Machine-learning estimates, not calculations

monoclinic HfO2 in P21/c, Fe on Hf's site next to interstitial Ni / estimated HSE / pair binding energy for Fe_Hf²⁻ + Ni_i⁰ → (Fe_Hf–Ni_i)²⁻ (positive means attraction): 0.9 eV